Surrogate-model predictions

## h-boron nitride in No. 194, aluminum-hafnium pair (Al_B–Hf_B)
ML-predicted HSE06 results
binding energy for Al_B (q = 0) + Hf_B (q = -1) -> (Al_B-Hf_B) (q = -1) (> 0 is attractive): 1.11 eV

## 4H-carborundum, oxygen-scandium pair (O_C–Sc_Si)
ML-estimated HSE06 results
remark: shallow levels aren't counted
ε(+/0) − Ev: 2.52 eV

## monoclinic hafnium(IV) oxide in No. 14, copper-oxygen pair (Cuᵢ–Oᵢ)
ML-estimated HSE06 results
remark: shallow levels aren't counted
ε(−/3−) − Ev: 5.25 eV

## wurtzite GaN in P63mc, Ca on Ga's site next to Ge on Ga's site
estimated HSE06 results
binding energy for Ca_Ga (q = -1) + Ge_Ga (q = +1) -> (Ca_Ga-Ge_Ga) (q = 0) (> 0 is attractive): 0.56 eV

## cubic magnesium monoxide in No. 225, phosphorus–vacancy pair moving on the oxygen sublattice, rock-salt, charge state 0
ML-r2SCAN results
migration barrier: 3.96 eV

## cuprite (red copper oxide), iodine-vacancy pair (I_O–Va_O)
ML-estimated HSE06 results
binding energy for EF at the CBM (> 0 is attractive): 0.39 eV

## CuAu-I ordered In₀.₅Ga₀.₅As, magnesium-yttrium pair (Mg_In–Y_Ga), ordered alloy phase
ML-estimated HSE06 results
binding energy for EF at the VBM (> 0 is attractive): 0.01 eV

## sinoite (disilicon dinitride oxide), nitrogen divacancy (Va_N–Va_N)
ML-predicted HSE06 results
binding energy for EF at the CBM (> 0 is attractive): -0.51 eV

## anatase TiO2 in I41/amd, interstitial Fe next to interstitial H
estimated HSE06 results
binding energy for Feᵢ (q = +3) + Hᵢ (q = +1) -> (Feᵢ-Hᵢ) (q = +4) (> 0 is attractive): -0.23 eV

## diamond-cubic germanium in No. 227, vacancy-chlorine pair (Va_Ge–Clᵢ)
ML-estimated HSE06 results
remark: shallow levels aren't counted
ε(−/2−) − Ev: 0.56 eV

## rhombohedral LaAlO3 in R-3c, P on O's site next to Ta on La's site
ML-HSE06 results
binding energy for EF at the VBM (> 0 is attractive): -2.1 eV

## β-gallium sesquioxide, boron-cadmium pair (B_Ga–Cd_Ga)
ML-predicted HSE06 results
binding energy for neutral pair from neutral constituents (> 0 is attractive): 0.59 eV

## zinc-blende GaAs in F-43m, B on Ga's site next to Ti on Ga's site
ML-predicted HSE06 results
binding energy for EF at the CBM (> 0 is attractive): 0.04 eV

## diamond cubic elemental silicon in No. 227, oxygen-selenium pair (O_Si–Se_Si)
ML-predicted HSE06 results
remark: shallow levels aren't counted
ε(2+/+) − Ev: 0.4 eV

## α-quartz silicon(IV) oxide, phosphorus-hydrogen pair (P_Si–Hᵢ)
ML-predicted HSE06 results
remark: shallow levels aren't counted
ε(0/2−) − Ev: 7.21 eV

## beta-trisilicon tetranitride, indium-hydrogen pair (In_Si–Hᵢ)
estimated HSE06 results
binding energy for In_Si (q = -1) + Hᵢ (q = -1) -> (In_Si-Hᵢ) (q = -2) (> 0 is attractive): -0.35 eV